cubic NiZrIr4 [F-43m, #216] / ML-r2SCAN / cohesion energy calculated with SO coupling 6.4 eV per atom